We used a machine-learned model to estimate what the named method would give for every value below; these are not calculations or measurements. Some random noise has been added.

With ML-r2SCAN meta-GGA, the relaxed separation work for La (111) in contact with PdSi (011) (MnP type) across an interface containing 0.40 ML of Mg (remark: not checked against measurements) is 2.3 J m⁻².
Turning to the defect in elemental silicon-I made by adding interstitial Ru to the S3V complex (remark: all defects neutral), the ML-HSE06 hybrid DFT incremental interstitial binding energy amounts to 1.79 eV.
Here the solute segregation energy (energy with the dopant at its preferred interface site less that with it in the semiconductor) for C substituting for Si at the boundary between Si (100) and a film of Sc (remark: an idealized interface) is given by ML-r2SCAN meta-GGA as -0.90 eV.
Within the ML-HSE06 hybrid DFT approximation, the binding energy (energy released when two neutral defects form a neutral pair) for 1L-MoTe₂ with one Fe atom adsorbed on the sheet sitting right next to one Ru atom adsorbed on the sheet takes the value 1.20 eV.
In the ML-r2SCAN meta-GGA description of Ir (111) in contact with OsB₂ (110) (ruthenium diboride type) across an interface containing 4.5 atoms/nm² of C (remark: not checked against measurements), the work of separation after relaxation is 2.3 J m⁻².
If you need the relaxed separation energy per unit area for La₂SiO₅ (-101) (X1 oxyorthosilicate type) covered first with F at 0.82 monolayer coverage and then with Re (0001) (remark: not checked against measurements), ML-r2SCAN meta-GGA gives 1.1 J m⁻².
The ML-HSE06 hybrid DFT number for the binding energy (neutral defects, positive means attraction) of a vacancy–Sn defect pair (VSi–SnSi) in β-Si₃N₄ (P6₃/m) is 2.0 eV.
Turning to an overlayer of Au (001) on GeO₂ (100) (rutile structure) with 4.0 atoms of Cl per square nanometre at the buried interface (remark: this method failed a lab check: a work of adhesion's change between two substrates), the ML-r2SCAN+rVV10 interfacial work of separation amounts to about 0.23 J m⁻².
The ML-HSE06 hybrid DFT functional places the pairing energy for neutral defects (positive if bound) for Ga on Si's site next to Ti on Si's site in diamond cubic Si (Fd-3m) at about 0.0 eV.
The table lists the ML-HSE06 hybrid DFT binding energy (positive if they attract) (between neutral defects) for Fe$_\text{i}$–Bi$_\text{C}$ in 4H-SiC as 0.42 eV.
[ML-HSE06 hybrid DFT] The binding energy (positive if they attract) (between neutral defects) for a Br–Te defect pair (Br_{O}–Te_{O}) in zircon-type ZrSiO4 is -0.1 eV.
The short answer is that the ML-HSE06 hybrid DFT capture energy (drop in energy on adding one neutral interstitial to the neutral cluster) for the B interstitial held at a vacant site bordered by two Sn in substitutional positions in diamond cubic silicon (Fd-3m) is about 5.69 eV.
For interstitial Na next to interstitial Ta in diamond-cubic Ge (Fd-3m), ML-HSE06 hybrid DFT gives the association energy for neutral defects (positive = bound) as 0.8 eV.
Note on the Tl (0001)/W₂C (101) (ζ-Fe2N type) stack with a sheet density of 4.7e14 S atoms per cm² between the layers (remark: not checked against measurements): work of separation (relaxed, with the impurity staying on whichever surface gives the lower energy) with ML-r2SCAN meta-GGA is 0.78 J m⁻².
Going by ML-r2SCAN meta-GGA, the relaxed work of separation (impurity left on the energetically preferred surface) for the Cu (001)/CoSi (110) (FeSi type) boundary decorated with 3.7e14 atoms/cm² of O (remark: not checked against measurements) should be 1.47 J m⁻².
